Estimates, from a fitted model

ML-estimated atomic volume Ω [Å³]:
SSi2 (space group C2/m, no. 12): 20.5
Te3N10O11: 15.39
Pt3La2Te2: 24.4
FeLi6C6SN3O2 (space group P-1, no. 2): 13.16
RbSnBiS4: 28.3
YGeRh4: 16.24
GaYCaSrO6: 13.17
YbCu2Mo3S12: 21.9
H2C6BrOF2: 13.20
Gd2Se3O9: 14.81
Ce2AlPd2: 22.6
Ni3CeB2 (space group P6/mmm, no. 191): 11.67
AuPtP3 (space group C2/m, no. 12): 17.32
C3H6Nb4O5: 9.25
InK2P2: 29.9
SnTlNaF6: 16.22
Ba5Sb3: 42.1
Br6PtRb2: 31.6
Br2C18F5H2NSe2: 14.14
Pb2WO3F4: 14.99
SnAlAsS: 23.3
ordered Cd2Sn0.75Si0.25: 24.7
Bi6YP2BrO13: 15.54
La2Si3Ni8 (space group P42/nmc, no. 137): 14.61
Mn2FeNb0.7Ta0.3O6: 11.12
Ta6Nd2SiO20: 12.75
Mo3SnSe7I6: 31.2
Pr3Rb3As4O16: 15.74
C7INCl4 (space group Pna21, no. 33): 19.45
IYbO: 23.3
CuBi2O6: 12.81
DyH2BrO2: 12.93